Within ML-HSE06, ScGa$_3$O$_6$ (scandium gallium oxide) (R3) is found to have a predicted band gap with spin-orbit coupling of 5.14 eV.
LiBe$_6$AgB$_6$SeO$_{19}$ (I$\bar{4}$) was studied in ML-r2SCAN, where its predicted band gap with spin-orbit coupling equals 1.97 eV.
Within ML-HSE06, NaCsCeCl6 (F222) is found to have a predicted band gap with spin-orbit coupling of 3.03 eV.
Within ML-GW (G0W0@r2SCAN), CaTl$_3$In$_3$Se$_{12}$ (calcium thallium indium selenide) (I$\bar{4}$) is found to have a predicted band gap with spin-orbit coupling of 1.57 eV.